Ba₇SrPuNb₆O₂₇ (21̄1̄2) surface [No. 149] by ML-r²SCAN → surface energy σ 0.7 J/m^2
K₂PrSbTe₄ (100) surface [No. 4] by ML-r2SCAN+rVV10 → surface energy σ 0.3 J/m^2
VZr₃O (100) surface [No. 221] by ML-GGA-PBEsol → surface energy σ 1.7 J/m^2
MgMnCoO₄ (201) surface [No. 62] by ML-r2SCAN+U+rVV10 → surface energy σ 1.7 J/m^2
ZnCuSi₂O₆ (010) surface [No. 14] by ML-r²SCAN → surface energy σ 0.9 J/m^2
K₂NaVCl₆ (211) surface [No. 225] by ML-r2SCAN+U+rVV10 → surface energy σ 0.3 J/m^2
La₆AgSn (101̄0) surface [No. 187] by ML-r²SCAN → surface energy σ 0.8 J/m^2
barium yttrium oxide (100) surface [No. 62] by ML-r²SCAN → surface energy σ 1.0 J/m^2